crystal; functional; remark; work of separation (WoS) [J/m2]
P-6m2 WN(10-10) on Fm-3m GeTe(100); ML-r2SCAN+rVV10; this method failed a lab check; 0.58
film of rock-salt NdS(100) on CsCl-type YbIn(110); ML-r2SCAN+rVV10; this method failed a lab check; 1.21
film of cubic KCl(110) on orthorhombic In4Se3(010); ML-r2SCAN+rVV10; this method failed a lab check; 0.25
Fm-3m Al(100) on P21/c Ba2TiO4(10-1); ML-r2SCAN+rVV10; this method failed a lab check; 1.06
Fm-3m MgO(100) on Fm-3m CaF2(111); ML-r2SCAN+rVV10; this method failed a lab check; 0.51
film of cubic Rb2Se(111) on orthorhombic Ta3N5(001); ML-r2SCAN+rVV10; this method failed a lab check; 0.83
film of cubic ZrN(100) on orthorhombic SrSnO3(101), fit 3; ML-r2SCAN+rVV10; this method failed a lab check; 2.98
P4/nmm LaCuOS(102) on F-43m GaP(110); ML-r2SCAN+rVV10; this method failed a lab check; 0.86
film of antifluorite Ir2P(110) on hexagonal CaAgAs(10-10); ML-r2SCAN+rVV10; this method failed a lab check; 2.47
film of cubic KCl(100) on rhombohedral RbLuO2(0001); ML-r2SCAN+rVV10; this method failed a lab check; 0.12
film of tetragonal Pb2ZrTiO6(100) [perovskite (110)] on tetragonal MnIr(112); ML-r2SCAN+rVV10; this method failed a lab check; 2.39
film of tetragonal Ba4Sb2O(001) on rhombohedral CdCN2(01-12), fit 2; ML-r2SCAN+rVV10; this method failed a lab check; 0.65